Surrogate-model predictions

{"formula": "β-Si3N4", "case": "defect pair of interstitial carbon and tin incorporated on the silicon sublattice", "xc": "ML-predicted HSE", "pair binding energy for Fermi level in the middle of the gap (positive means attraction) [eV]": 0.47}
{"formula": "Si-I", "case": "defect pair of interstitial nickel and substitutional sulfur", "xc": "ML-predicted HSE", "pair binding energy for Fermi level at the valence band maximum (positive means attraction) [eV]": 0.05}
{"formula": "monoclinic HfO2", "case": "defect pair of phosphorus incorporated on the hafnium sublattice and carbon incorporated on the hafnium sublattice", "xc": "ML-HSE", "pair binding energy for C_Hf⁻⁴ + P_Hf⁻¹ -> (C_Hf–P_Hf)⁻⁵ (positive means attraction) [eV]": 1.05}
{"formula": "alpha-GaN", "case": "defect pair of a nitrogen self-interstitial and fluorine incorporated on the nitrogen sublattice", "xc": "estimated HSE", "pair binding energy for Fermi level at the conduction band minimum (positive means attraction) [eV]": 2.24}
{"formula": "bixbyite In2O3", "case": "defect pair of tungsten incorporated on the indium sublattice and iodine incorporated on the oxygen sublattice", "xc": "ML-HSE", "pair binding energy for I_O⁺³ + W_In⁺³ -> (I_O–W_In)⁺⁶ (positive means attraction) [eV]": -2.21}
{"formula": "α-Al2O3", "sg": "R-3c", "case": "Sn on Al's site next to a vacancy of Al", "xc": "estimated HSE", "pair binding energy for Fermi level in the middle of the gap (positive means attraction) [eV]": 1.73}
{"formula": "zincblende GaAs", "case": "defect pair of a gallium-site vacancy and an arsenic-on-gallium antisite", "xc": "ML-estimated HSE", "pair binding energy for As_Ga⁺² + V_Ga⁻² -> (As_Ga–V_Ga)⁰ (positive means attraction) [eV]": 1.36}
{"formula": "zinc-blende InP", "sg": "F-43m", "case": "B on In's site next to Cd on In's site", "xc": "ML-predicted HSE", "pair binding energy for B_In⁰ + Cd_In⁻¹ -> (B_In–Cd_In)⁻¹ (positive means attraction) [eV]": 0.04}
{"formula": "2H-AlN", "case": "defect pair of interstitial chlorine and an aluminum self-interstitial", "xc": "surrogate HSE", "pair binding energy for neutral pair from neutral constituents (positive means attraction) [eV]": 3.39}
{"formula": "diamond-cubic Ge", "case": "defect pair of interstitial nitrogen and substitutional antimony", "xc": "ML-estimated HSE", "pair binding energy for Fermi level in the middle of the gap (positive means attraction) [eV]": 0.4}
{"formula": "rocksalt MgO", "case": "defect pair of interstitial nitrogen and fluorine incorporated on the oxygen sublattice", "xc": "ML-HSE", "pair binding energy for F_O⁺¹ + N_i⁰ -> (F_O–N_i)⁺¹ (positive means attraction) [eV]": 0.23}
{"formula": "bixbyite Y2O3", "case": "defect pair of interstitial sodium and germanium incorporated on the yttrium sublattice", "xc": "ML-estimated HSE", "pair binding energy for Fermi level at the conduction band minimum (positive means attraction) [eV]": 1.19}
{"formula": "BN", "sg": "F-43m", "case": "S on N's site next to interstitial Cl", "xc": "ML-predicted HSE", "pair binding energy for S_N⁺¹ + Cl_i⁻¹ -> (S_N–Cl_i)⁰ (positive means attraction) [eV]": 1.18}
{"formula": "α-quartz SiO2", "case": "defect pair of interstitial nitrogen and sulfur incorporated on the oxygen sublattice", "xc": "ML-predicted HSE", "pair binding energy for Fermi level at the conduction band minimum (positive means attraction) [eV]": 0.39}
{"formula": "HfSiO4", "sg": "I41/amd", "case": "As on Si's site next to interstitial F", "xc": "estimated HSE", "pair binding energy for As_Si⁺¹ + F_i⁺¹ -> (As_Si–F_i)⁺² (positive means attraction) [eV]": -0.51}
{"formula": "zinc-blende AlAs", "sg": "F-43m", "case": "Na on Al's site next to S on As's site", "xc": "ML-HSE", "pair binding energy for Na_Al⁰ + S_As⁺¹ -> (Na_Al–S_As)⁺¹ (positive means attraction) [eV]": 0.8}